Surrogate-model predictions for possibly hypothetical materials.

According to ML-r2SCAN, Rh at infinite dilution in Nb (space group Im-3m, No. 229) has a dissolution energy from the elemental solute of -1.41 eV.

At the ML-HSE06 level, a (010)-oriented surface of F5RaSb (space group Pbcm, No. 57) (from the bulk band edges) shows a VBM depth below vacuum of 7.72 eV.

According to ML-r2SCAN+rVV10, PrFe2Au4ICl12F2 (space group P21/m) (remark: without LO-TO splitting) has an ω_max(Γ) of 469 cm⁻¹.

According to ML-r2SCAN+rVV10 with HSE06 band edges, the Pnma LaInO3 (001)/R-3m CuInO2 (01-12) heterojunction has an E_v(LaInO3) - E_v(CuInO2) of -1.49 eV.

At the ML-r2SCAN+rVV10 with HSE06 band edges level, the Fm-3m Ag (111)/Pnnm FeAs2 (101) interface (remark: this method failed a lab check) shows a φ_Bn of 0.82 eV.

At the ML model of a dielectric-dependent hybrid + spin-orbit coupling level, β-In0.5Ga1.5O3/β-Al0.75In0.25GaO3 on β-Ga2O3(001) (remark: this method failed a lab check) shows an E_v(β-In0.5Ga1.5O3) - E_v(β-Al0.75In0.25GaO3) of 0.15 eV.

According to ML-r2SCAN+rVV10, CoO24Sc3W4Y4 (space group P1, No. 1) has a hole mass of 11.0 m_e.

According to ML-r2SCAN, amorphous S61La28Sn11 oxide (remark: a learned potential made the glass) has a static dielectric constant ε_0 of 9.6.